# Values estimated by a neural network for materials that may not exist (not calculations)

ML-HSE06 hybrid DFT run on Li2FeF4 (I4/mmm) finished: heat of formation = -2.78 eV atom⁻¹
ML-r2SCAN meta-GGA run on Y3Mg2RhTi2Sn (Amm2) finished: heat of formation = -0.42 eV atom⁻¹
ML-r2SCAN meta-GGA run on CuAgGePdSe2S2 (Pc) finished: heat of formation = -0.30 eV atom⁻¹
ML-r2SCAN meta-GGA run on MoMg2BeN4 (C2/c) finished: heat of formation = -0.88 eV atom⁻¹
ML-r2SCAN meta-GGA run on MoZn2Lu4O10 (Cm) finished: heat of formation = -2.99 eV atom⁻¹
ML-r2SCAN meta-GGA run on Cu4YSr2O8 (Ama2) finished: heat of formation = -1.90 eV atom⁻¹
ML-r2SCAN meta-GGA run on NiTbGe2 (Cm) finished: heat of formation = -0.72 eV atom⁻¹
ML-r2SCAN meta-GGA run on Pt3Ba2Si5 (Ibam) finished: heat of formation = -0.78 eV atom⁻¹